CoAsSe2S2 [P-1, triclinic], temperature: 300 K; ML-r2SCAN+rVV10; lattice thermal conductivity at a grain size of 100 nm: 3.19 W/(m K)
Mg2SnSe4 [Cmmm], at 300 K; ML-r2SCAN+rVV10; lattice thermal conductivity at a grain size of 100 nm: 2.39 W/(m K)
Y6VSn2S14 [P1, triclinic], temperature: 300 K; ML-r²SCAN; lattice thermal conductivity at a grain size of 100 nm: 0.98 W/(m K)
Li2Si7Ge7P17 [C2, monoclinic], temperature: 300 K; ML-r²SCAN; lattice thermal conductivity at a grain size of 100 nm: 3.67 W/(m K)
Ca5(VO4)3F [P63/m], at 300 K; ML-r²SCAN; lattice thermal conductivity at a grain size of 100 nm: 1.22 W/(m K)
BaSr3ZnO9 [C2/c, monoclinic], temperature: 300 K; ML-r²SCAN; lattice thermal conductivity at a grain size of 100 nm: 1.61 W/(m K)
WMoSe2S2 [P-6m2], at 300 K; ML-r2SCAN+rVV10; lattice thermal conductivity at a grain size of 100 nm: 22.5 W/(m K)
Li2CaOS [P63/mmc, hexagonal], temperature: 300 K; ML-r²SCAN; lattice thermal conductivity at a grain size of 100 nm: 5.2 W/(m K)
Ba2CaLa4SO12 [C2/m, monoclinic], temperature: 300 K; ML-r²SCAN; lattice thermal conductivity at a grain size of 100 nm: 1.56 W/(m K)
Mg5(PO4)3F [P63/m, hexagonal], temperature: 300 K; ML-r²SCAN; lattice thermal conductivity at a grain size of 100 nm: 3.95 W/(m K)
EuAs2Se4O2 [Pnma, orthorhombic], temperature: 300 K; ML-r2SCAN+rVV10; lattice thermal conductivity at a grain size of 100 nm: 0.61 W/(m K)
Na3Nb2Tl3Sb4S4 [P1, triclinic], temperature: 300 K; ML-r²SCAN; lattice thermal conductivity at a grain size of 100 nm: 0.53 W/(m K)